Neural-network predictions for possibly hypothetical materials (not first-principles results).

- amorphous silicon calcium aluminum oxynitride (Si0.72Ca0.17Al0.11O1.226N0.366): ML-r²SCAN+rVV10 (remark: a learned potential made the glass) density 2.68 g/cm³
- a-Ta0.6Zr0.2Si0.15Ti0.05O2.3: ML-r²SCAN+rVV10 (remark: a learned potential made the glass) density 6.28 g/cm³
- a-Nb0.81Zr0.1Ti0.09Ox: ML-r²SCAN+rVV10 (remark: a learned potential made the glass) density 4.31 g/cm³
- amorphous In41Sn24N22Al13 oxide: ML-r²SCAN+rVV10 (remark: a learned potential made the glass) density 5.87 g/cm³
- amorphous Ni oxide: ML-r²SCAN+rVV10 (remark: a learned potential made the glass) density 5.77 g/cm³
- a-S0.33Sb0.31Li0.22Si0.14: ML-r²SCAN+rVV10 (remark: a learned potential made the glass) density 3.82 g/cm³
- a-Al0.45B0.35Si0.2O1.6: ML-r²SCAN+rVV10 (remark: a learned potential made the glass) density 2.44 g/cm³
- a-Te0.62Ge0.15Sb0.12S0.11: ML-r²SCAN+rVV10 (remark: a learned potential made the glass) density 5.29 g/cm³
- amorphous Si51Mo49 oxynitride with 39% N: ML-r²SCAN+rVV10 (remark: a learned potential made the glass) density 4.19 g/cm³
- amorphous Sb38Se53Te9: ML-r²SCAN+rVV10 (remark: a learned potential made the glass) density 5.30 g/cm³
- a-SiHfTiOx (Si:Hf:Ti = 94:4:2): ML-r²SCAN+rVV10 (remark: a learned potential made the glass) density 2.44 g/cm³
- a-Si0.65B0.22Ti0.13: ML-r2SCAN (remark: a learned potential made the glass) density 4.03 g/cm³
- a-Nb0.52Si0.48O2.26: ML-r²SCAN+rVV10 (remark: a learned potential made the glass) density 3.21 g/cm³
- a-Zr0.55Ba0.35Si0.1O1.65: ML-r²SCAN+rVV10 (remark: a learned potential made the glass) density 5.06 g/cm³
- Fe0.67Co0.24B0.09 metallic glass: ML-r2SCAN (remark: a learned potential made the glass) density 7.79 g/cm³
- a-Zr0.71Si0.15La0.14O1.93: ML-r²SCAN+rVV10 (remark: a learned potential made the glass) density 5.20 g/cm³
- a-Si0.62Ca0.24Mg0.14O1.62: ML-r²SCAN+rVV10 (remark: a learned potential made the glass) density 2.65 g/cm³
- a-Si0.58Zr0.19B0.19P0.04O1.93: ML-r²SCAN+rVV10 (remark: a learned potential made the glass) density 2.70 g/cm³
- amorphous yttrium boron germanium oxynitride (Y0.77B0.12Ge0.11O1.131N0.283): ML-r²SCAN+rVV10 (remark: a learned potential made the glass) density 4.90 g/cm³
- amorphous In42Ga31Ge27 oxide: ML-r²SCAN+rVV10 (remark: a learned potential made the glass) density 5.73 g/cm³
- amorphous La44B38Ti18: ML-r2SCAN (remark: a learned potential made the glass) density 5.59 g/cm³
- a-Si0.62K0.24Na0.14O1.43: ML-r²SCAN+rVV10 (remark: a learned potential made the glass) density 2.26 g/cm³
- amorphous Nb77Sr23 oxide: ML-r²SCAN+rVV10 (remark: a learned potential made the glass) density 4.47 g/cm³
- a-In0.4Al0.36Sr0.15Si0.09O1.47: ML-r²SCAN+rVV10 (remark: a learned potential made the glass) density 4.81 g/cm³